Neural-network predictions for known or invented materials:

Formula, Symmetry, Case, Theory, Remark, Result
Ca3Mg6Fe2N8, C2/c, -, "ML-r2SCAN, without spin-orbit coupling, over all directions", -, effective mass of electrons 6 m_0
Al0.5625Ga0.4375As/Al0.5625Ga0.4375As0.0625P0.9375 on GaAs(001), -, -, ML-HSE06 with spin–orbit coupling, this method failed a lab check, barrier height for electrons going from Al0.5625Ga0.4375As to Al0.5625Ga0.4375As0.0625P0.9375 -0.4 eV
Al0.48Si0.3La0.22O1.283N0.244 glass, -, -, ML-hybrid DFT (HSE06), a learned potential made the glass, estimated band gap including tail states 4.5 eV
triclinic Li2Sn2S3, P-1, temperature: 300, ML-r2SCAN+rVV10, -, "average lattice thermal conductivity κ_L at 300 K without isotope scattering (Boltzmann transport equation, r2SCAN) 1.3 W/m-K"
73.4ZrO2·15.2Ta2O5·11.4Al2O3 glass, -, -, ML-r2SCAN+rVV10, a learned potential made the glass, ΔE_f -3.4 eV atom⁻¹
"Fm-3m ZrN(100) on Fd-3m Ge(110), fit 3", -, -, ML-r2SCAN+rVV10, this method failed a lab check, W_sep 1.7 J m⁻²
Si(001)/Co interface, -, -, ML-r2SCAN with HSE06 band edges, this method failed a lab check, φ_Bn 0.6 eV
orthorhombic K2CuP2O7, Pnma, -, ML-DD-r2SCANH with spin-orbit coupling, -, estimated band gap E_g 6.2 eV
rhombohedral CsAlTe2, R-3m, -, ML-r2SCAN+rVV10, -, heat of formation -0.9 eV atom⁻¹
tetragonal CdBeIn4Sn2As8, P-42m, -, ML-HSE06+D3, -, estimated band gap E_g 0.6 eV
amorphous Ga77Ta23 oxynitride with 26% N, -, -, ML-hybrid DFT (HSE06), a learned potential made the glass, estimated band gap including tail states 3.6 eV
"KTaO3/SrTi0.5Sn0.5O3 interface, (001) orientation, at the in-plane lattice constant of KNbO3", -, -, an ML model of a dielectric-dependent hybrid with spin–orbit coupling, this method failed a lab check, barrier height for electrons going from KTaO3 to SrSn0.5Ti0.5O3 1.3 eV
rhombohedral RbBiIn2Br6, R3, -, ML-r2SCAN+rVV10, -, effective mass of electrons 1.5 m_0
monoclinic NaClF, P2_1/c, -, ML-hybrid DFT (HSE06), -, estimated band gap E_g 4.2 eV
C2/m CoGe(100)/6H SiC(10-10) stack, -, -, ML-r2SCAN+rVV10 with HSE06 band edges, this method failed a lab check, φ_Bn 1.6 eV
orthorhombic YAuSnSe3, Pnma, -, ML-r2SCAN+rVV10, -, modulus of elasticity in shear 21 GPa
1L WSSe (S side down)/Ru(10-11) interface, -, -, ML-r2SCAN+rVV10, -, rigid work of separation 1.6 J m⁻²
orthorhombic LaCa5In7, Imm2, -, ML-DFT (r2SCAN), -, heat of formation -0.6 eV atom⁻¹
cubic Sr2ZnRhO6, Fm-3m, 300 K, ML-DFT (r2SCAN), -, κ_L (isotopically pure) 3.1 W/m-K
monoclinic Sr3LaRuO6, C2/c, "neutral La vacancy, La-rich limit", ML-r2SCAN+U, -, E_form 6.6 eV
orthorhombic Mg4TiN4, Cmcm, "(170) surface, from the bulk band edges", ML-DFT (r2SCAN), -, VBM depth below vacuum 4.2 eV
monoclinic MgAl2SiAs4, Pc, Ru substituting for Si, ML-r2SCAN with HSE06 band edges, further charges may be stable, transition level ε(0/-) measured from the VBM 1.2 eV
Al3Sc(111)/LaGaO3(010) stack, -, -, ML-r2SCAN+rVV10, this method failed a lab check, W_sep 2.5 J m⁻²
triclinic Mg(TiO)4(PO4)4, P1, -, ML-r2SCAN+U, -, effective mass of electrons 17 m_0
P2_13 RuSi(110)/Pnma Cd2GeAs4(001) heterojunction, -, -, ML-r2SCAN+rVV10 with HSE06 band edges, -, barrier height for holes going from RuSi to Cd2GeAs4 0.1 eV
tetragonal Cu2MgSiTe4, I-42m, Cu vacancy, ML-DD-RSH-CAM, further charges may be stable, transition level ε(0/-) measured from the VBM 0.0 eV
orthorhombic Sc5AsSe4, Immm, (011) surface, ML-DFT (r2SCAN), -, E_surf 0.7 J m⁻²
spinel CdAl2Se4, -, -, ML-r2SCANh, -, high-frequency dielectric constant ε_∞ 6.6
tetragonal Sc3Hf2N5, I4/mmm, (001) surface, ML-DFT (r2SCAN), -, E_surf 1.5 J m⁻²
51.5La2O3·48.5HfO2 glass, -, -, ML-DFT (r2SCAN), a learned potential made the glass, dielectric constant κ (static) 24
Ga13Ge19Si15As18Se35 glass, -, -, ML-r2SCAN+D3, a learned potential made the glass, formation energy E_f -0.2 eV atom⁻¹
trigonal Sc3Cu8Ag, P3m1, (10-10) surface, ML-DFT (r2SCAN), -, E_surf 1.6 J m⁻²